Surrogate-model predictions

formula  theory  remark  W_sep [J/m2]
Ti3AlC2(0001) (P6_3/mmc)/RuTe2(111) (Pa-3) interface  ML-estimated r2SCAN+rVV10  this method failed a lab check: work of separation  3.2
Lu(0001) (P6_3/mmc)/AgAlSe2(101) (I-42d) interface  ML-estimated r2SCAN+rVV10  this method failed a lab check: work of separation  2.3
Mg(0001)–Li2SiO3(100) interface  ML-estimated r2SCAN+rVV10  this method failed a lab check: a work of adhesion's change between two substrates  0.5
Cr(100) (Im-3m)/Ir4Si5(001) (P2_1/m) interface  ML-estimated r2SCAN+rVV10  -  3.8